formula  symmetry  case  functional  result
ZrMg₂  Fd3̄m, no. 227  (111) surface  ML-r²SCAN  r²SCAN adsorption energy of O -3.0 eV
BiMn₂Se₄  Fd3̄m, no. 227  (100) surface  an ML model of the study of adsorption in HSE06+D4 (starting from r2SCAN's structures)  OH adsorption energy (HSE06+D4) 0.5 eV
Cd₃Cu₆Sb₄As₂  Immm, no. 71  (130) surface  ML-r²SCAN  r²SCAN adsorption energy of H -0.1 eV
CuIn  P6/mmm, no. 191  (0001) surface  ML-RPBE  ΔE_ads(OH) at the RPBE level 0.1 eV
Zr₁₃Te₃  Fd3̄m, no. 227  (110) surface  ML-r²SCAN  r²SCAN adsorption energy of O -3.6 eV
scheelite-type calcium wolframate  -  (001) surface  an ML model of the study of adsorption in HSE06+D4 (starting from r2SCAN's structures)  H₂O adsorption energy (HSE06+D4) -1.0 eV
HoAl₃  P6₃/mmc, no. 194  (101̄0) surface  an ML model of the study of adsorption in HSE06 (starting from r2SCAN's structures)  E_ads(S) from HSE06 -2.3 eV
MoAu2  Immm  (011) surface  ML-RPBE  DFT (RPBE) adsorption energy for H* -0.1 eV
CuHgAlTe₃  Cm, no. 8  (010) surface  ML-RPBE  DFT (RPBE) adsorption energy for H* 0.7 eV
strontium carbodiimide  Pnma, no. 62  (100) surface  ML-RPBE  DFT (RPBE) adsorption energy for O* 2.4 eV
CsBiHf2S6  Pnma  (110) surface  an ML model of the study of adsorption in HSE06 (starting from r2SCAN+rVV10's structures)  E_ads(H) from HSE06 0.7 eV
YAg₂Sn  Fm3̄m, no. 225  (331) surface  ML-RPBE  DFT (RPBE) adsorption energy for O* -1.3 eV
Pd₂Pt₂In  C2/c, no. 15  (010) surface  ML-r²SCAN  r²SCAN adsorption energy of O 1.4 eV
InHf₂OTe₂  P6₃/mmc, no. 194  (101̄2) surface  ML-RPBE  DFT (RPBE) adsorption energy for H* -0.4 eV
Ba2CeRuO6  C2/c  (110) surface  an ML model of the study of adsorption in HSE06 (starting from r2SCAN's structures)  E_ads(O) from HSE06 1.1 eV
Sr₄MnFe₆Ge₁₆  Amm2, no. 38  (131) surface  ML-r²SCAN  *H₂O adsorption energy ΔE from r2SCAN -0.8 eV
Y₂Ni₂Ir₅  R3̄m, no. 166  (0001) surface  ML-RPBE  ΔE_ads(OOH) at the RPBE level 2.2 eV
Ti₉Al₃Ga₁₄Ge₁₀  I4/mmm, no. 139  (001) surface  ML-BEEF-vdW, on RPBE's structures  ΔE_OH* (BEEF-vdW) -0.1 eV
Dy₂W₂C₃  C2/m, no. 12  (311̄) surface  ML-RPBE  DFT (RPBE) adsorption energy for H* -0.9 eV
Ag₂CdSnSe₄  Aem2, no. 39  (100) surface  ML-RPBE  DFT (RPBE) adsorption energy for H* 1.0 eV
HoBiTe₃  R3m, no. 160  (101̄1) surface  an ML model of the study of adsorption in HSE06 (starting from r2SCAN's structures)  HSE06 adsorption energy of CO -0.5 eV
Al2O3  R-3c  (01-12) surface  an ML model of the study of adsorption in HSE06+D4 (starting from r2SCAN's structures)  energy change on hydrogen adsorption using the HSE06 hybrid functional with Grimme's D4 dispersion 1.1 eV
Nb₆CoAl  Pm3̄, no. 200  (312) surface  an ML model of the study of adsorption in HSE06+D4 (starting from r2SCAN's structures)  energy change on hydrogen adsorption using the HSE06 hybrid functional with Grimme's D4 dispersion -1.2 eV
SbSi₄Te₅  Immm, no. 71  (101) surface  an ML model of the study of adsorption in HSE06 (starting from r2SCAN+rVV10's structures)  E_ads(H) from HSE06 -0.3 eV